Estimated by a model fitted to DFT

Calculations on Rh (111) on top of rutile-type OsO2 (110) with estimated r2SCAN+rVV10 (remark: this method has passed no lab check, and failed one on pairs that react) yield a work of separation of 2.33 J/m².